Machine-learning estimates, not calculations

1. PdHg(110)/ScVO4(100) interface: surrogate r²SCAN+rVV10 (remark: this method failed a lab check: work of separation) work of interfacial separation 0.5 J/m2
2. LaN(100)/MgTiO3(01-12) interface: surrogate r²SCAN+rVV10 work of interfacial separation 2.6 J/m2
3. R-3m CaCN2(01-12) on R-3m NaLuS2(10-14): surrogate r²SCAN+rVV10 work of interfacial separation 0.6 J/m2
4. ZnF2(100)/AlTaO4(010) interface: surrogate r²SCAN+rVV10 work of interfacial separation 1.2 J/m2
5. W5Si3(101) covered by Ir(111): surrogate r²SCAN+rVV10 (remark: this method has passed no lab check, and failed one on pairs that react) work of separation (WoS) 5.2 J/m2
6. MgBr2(0001)/CaWO4(101) interface: surrogate r²SCAN+rVV10 work of interfacial separation 0.3 J/m2
7. P6/mmm LaGa2(10-11) on Pm-3m CsPbF3(110): surrogate r²SCAN+rVV10 (remark: this method failed a lab check: work of separation) work of interfacial separation 1 J/m2
8. PdCu3(110)/BaMoO4(101) interface: surrogate r²SCAN+rVV10 (remark: this method failed a lab check: work of separation) work of interfacial separation 0.9 J/m2
9. NiAl(110)/TiH2(101) interface: surrogate r²SCAN+rVV10 work of interfacial separation 2.2 J/m2
10. tetragonal ZrO2(001)/HfO2(001) [Pbca] interface: surrogate r²SCAN+rVV10 work of interfacial separation 2.9 J/m2
11. Ag(100)/Pt3Si(11-1) interface: surrogate r²SCAN+rVV10 work of interfacial separation 2.7 J/m2
12. R32 Ni3S2(10-11) on P4mm BaTiO3(100): surrogate r²SCAN+rVV10 (remark: this method failed a lab check: work of separation) work of interfacial separation 1.2 J/m2
13. ZnO2H2(010)/CaCO3(10-14) interface: surrogate r²SCAN+rVV10 work of interfacial separation 1.1 J/m2
14. In(110)/Rb2Se(111) interface: surrogate r²SCAN+rVV10 (remark: this method failed a lab check: work of separation) work of interfacial separation 0.5 J/m2
15. MgBe2N2(0001)/HfO2(010) [Pbca] interface: surrogate r²SCAN+rVV10 work of interfacial separation 1.5 J/m2
16. TmTl(110)/BaBiO3(111) interface: surrogate r²SCAN+rVV10 (remark: this method failed a lab check: work of separation) work of interfacial separation 3.7 J/m2
17. NiSb2(010)/Sr2NBr(10-11) interface: surrogate r²SCAN+rVV10 (remark: this method failed a lab check: work of separation) work of interfacial separation 0.5 J/m2
18. CaAg(001)/LaCu2(10-10) interface: surrogate r²SCAN+rVV10 work of interfacial separation 2.1 J/m2
19. RbF(100)/InAs(100) interface: surrogate r²SCAN+rVV10 work of interfacial separation 0.4 J/m2
20. corundum-structured Ga2O3(0001) covered by RuAl(110): surrogate r²SCAN+rVV10 (remark: this method failed a lab check: a work of adhesion's change between two substrates) work of separation (WoS) 1.6 J/m2
21. Hf3AlN(010)/cubic GaN(110) interface: surrogate r²SCAN+rVV10 (remark: this method failed a lab check: work of separation) work of interfacial separation 3.9 J/m2
22. LaCd(100)/MnAs(10-10) interface: surrogate r²SCAN+rVV10 work of interfacial separation 2.2 J/m2
23. I-42d CuGaTe2(110) on Im-3 IrAs3(110): surrogate r²SCAN+rVV10 work of interfacial separation 1.4 J/m2
24. Er(10-10)/Pd2Si(10-10) interface: surrogate r²SCAN+rVV10 work of interfacial separation 3.6 J/m2
25. HfMo2(100)/CaI2(0001) interface: surrogate r²SCAN+rVV10 (remark: this method failed a lab check: work of separation) work of interfacial separation 0.6 J/m2
26. RuSb2(110)/TlSbTe2(10-14) interface: surrogate r²SCAN+rVV10 work of interfacial separation 0.7 J/m2
27. Cu(110)/V6Si5(010) interface: surrogate r²SCAN+rVV10 work of interfacial separation 3.3 J/m2
28. Pm-3m SmRh(100) on Fm-3m RbI(100): surrogate r²SCAN+rVV10 (remark: this method failed a lab check: work of separation) work of interfacial separation 0.6 J/m2
29. Co2FeSi(100)/NaCl(100) interface: surrogate r²SCAN+rVV10 (remark: this method failed a lab check: work of separation) work of interfacial separation 1 J/m2
30. CoSi2(110)/SiC(110) [F-43m] interface: surrogate r²SCAN+rVV10 (remark: this method failed a lab check: work of separation) work of interfacial separation 3.2 J/m2
31. Pnma GdScO3(110) on P63mc AlN(11-20): surrogate r²SCAN+rVV10 work of interfacial separation 2.7 J/m2
32. Ta-terminated Ta2N(0001) covered by Ce(111): surrogate r²SCAN+rVV10 (remark: this method has passed no lab check, and failed one on pairs that react) work of separation (WoS) 3.5 J/m2